Estimates for ideal, clean interfaces

1. film of ScPdSb(110) on RuSb2(110): ML-r2SCAN+rVV10 work of separation per unit area 1.62 J/m2